* Cs2Ni(CO3)2 (R-3m): ML-DFT (r2SCAN) electronic contribution to the dielectric constant 2.92
* monoclinic CaInF5 (No. 15), evaluated at temperature T = 300 K: ML-DFT (r2SCAN) κL (isotopically pure) 1.97 W/(m·K)
* amorphous Ba-Si-Hf-O (cation ratio Ba:Si:Hf = 41:31:28): ML-r²SCAN with HSE06's shift (remark: a learned potential made the glass; this method failed a lab check) estimated Tauc optical gap 5.73 eV
* hexagonal Rb3Bi (No. 194): ML-r²SCAN+rVV10, quasi-harmonic to first order r2SCAN-calculated average linear thermal expansivity at T = 300 K 28.2 ppm/K